Properties predicted by machine learning (not first-principles results):

NiPd4Zn5 (P4/mmm, no. 123) was studied in ML-r²SCAN, where its cohesive energy with spin-orbit coupling equals 3.36 eV/atom. TiNiIr2 (Cmcm) was studied in ML-r²SCAN, where its log moment slope with log volume equals 5.79. Within ML-r²SCAN, ThPtSi3 (I4mm, no. 107) is found to have an interband ε2 (1 eV) of 28.5. LaScO3 (Pnma) was studied in ML-r²SCAN, where its distance to the next valence band equals 0.000 eV.